This document contains no calculations or measurements, only machine-learned estimates of what each named method would give. Some random noise has been added.

Applied to the Ru/Ge(001) heterointerface hosting a single O interstitial (remark: an idealized interface), ML-predicted r2SCAN gives the segregation energy per atom (most stable interface position minus a position inside the semiconductor) as -0.91 eV.
Note that the ML-predicted HSE06 incremental binding energy (separate cluster and interstitial minus the combined complex, all neutral) for interstitial Cr trapped by a single Se4V defect in Si is 0.3 eV.
For the nearest-neighbour configuration of Zn at a site normally held by Ti and the Br_O substitutional defect in rutile TiO2, the pair dissociation energy (energy needed to split the neutral pair into isolated neutral defects) expected from ML-predicted HSE06 is about 4.0 eV.
For a system consisting of In at a site normally held by Si at the Si(110) face beneath a layer of BaGe6 (remark: an idealized interface), the ML-predicted r2SCAN energy of segregation (dopant at the optimal interface site minus dopant in the semiconductor) is -1.86 eV.
Checked the ML-predicted HSE06 association energy (energy released on pairing, with all species neutral) for the nearest-neighbour pair of substitutional N on the O site and an extra Mo atom between lattice sites in GeO2 (P3121) and got 4.1 eV.
Based on ML-predicted r2SCAN+rVV10, the work of separation after relaxation for Rh(111) bonded to WO3(010) (monoclinic tungsten trioxide structure) with C at a dose of 9.0e14 cm^-2 in between (remark: this method failed a lab check: a work of adhesion's change between two substrates) is estimated at 0.7 J/m2.
For the relaxed interfacial work of separation for the Au(111)/SrO-ended cubic perovskite-type SrTiO3(001) boundary decorated with 4.4 atoms/nm² of S (remark: not checked against measurements), the ML-predicted r2SCAN value is about 0.26 J/m2.
The entry for the O interstitial in the first coordination shell of the P_Si substitutional defect in SiGe, ordered as zinc blende (the real alloy is random) records the ML-predicted HSE06 neutral complex binding energy as 0.75 eV.
System: the Nb(110)/polar orthorhombic hafnia-type ZrO2(210) boundary decorated with H at 0.20 monolayer coverage (remark: not checked against measurements); functional: ML-predicted r2SCAN; relaxed work of separation (impurity left on the energetically preferred surface): about 1.4 J/m².
This section concerns the TiN(001)/CaF2(110) (fluorite structure) boundary decorated with B at an areal density of 13.3 nm^-2 (remark: this method failed a lab check: a work of adhesion's change between two substrates), whose film-substrate work of separation (including relaxation, with the impurity remaining on the surface where it is more stable) in ML-predicted r2SCAN+rVV10 is 0.9 J/m2.
As for interstitial Cr at the buried interface of amorphous Al2Ti2O7-covered Si(001) (remark: an idealized interface; a learned potential made the glass), the segregation energy with ML-predicted r2SCAN comes out at -0.08 eV.
